Estimates, from a fitted model

For each compound: ML-estimated electrical resistivity [μΩ cm]; ML-estimated melting point [K]; ML-estimated incompressibility [GPa]
Gd-Al compound Gd₅Al₄ 150 1400 58
Cr-Ta compound CrTa 18.0 2400 222
vanadium rhodium germanide V₀.₉₄Rh₀.₀₆Ge₂ 148 1400 133
manganese platinum arsenide MnPtAs 151 1200 111
Al-Ga-Zn compound Al₉Ga₂Zn 9.1 730 74
Mn-Cu compound Mn₃Cu 60 1300 87
Sr-Co-Sn compound Sr₃Co₄Sn₁₃ 83 990 69
LiCoP 73 1300 66
strontium copper phosphide SrCu₂P₂ 48.4 1400 80
Ce-Eu-Al compound CeEuAl₃ 81 1400 58
zirconium scandium hydride Zr₀.₉₂Sc₀.₀₈H₁.₉₆ 46.5 1400 115
EuFe₂Sb₁.₇P₀.₃ 306 1300 45.2
Ga-Pb compound Ga₀.₀₄Pb₀.₉₆ (Fm3̄m, no. 225) 44.1 520 41.3
Sc-In-Co compound Sc₂InCo 34.9 1400 88
Au-Cu-Pb compound Au₁.₉Cu₀.₁Pb₀.₉₅₁ 38.5 850 94
Ca₁₂InB₁₈H₄ 58 1700 81
Ta-Mo compound Ta₀.₈₃Mo₀.₁₇ (Im3̄m, no. 229) 19.3 2900 203
Li-Y compound LiY 25.4 960 29.7
palladium titanium oxide PdTiO₂ 47.8 1800 169
Yb₂SbSiPt₂ 86 1700 123
VSiAs 165 1700 140
SbPd₇ 36.7 1400 168
Ca3Co4Bi13 122 830 52
CeAl0.6Si1.4 79 1700 81